Machine-learning estimates, not calculations

| Formula | Functional | Separation work [J/m^2] |
|---|---|---|
| trigonal HfS2(0001) with a tetragonal PtS(100) overlayer | ML-estimated r2SCAN+rVV10 | 0.88 |